Surrogate-model predictions

crystal  symmetry  case  functional  result
monoclinic HfO2  -  Ca–Ca complex (Ca_Hf–Ca_Hf)  ML-predicted HSE06  E_bind for neutral defects (positive means attraction) 0.58 eV
4H-SiC  #186  N–Te complex (N_C–Te_Si)  ML-HSE06  E_bind for (N_C-Te_Si)⁺¹ from N_C⁺¹ + Te_Si⁰ (positive means attraction) 1.12 eV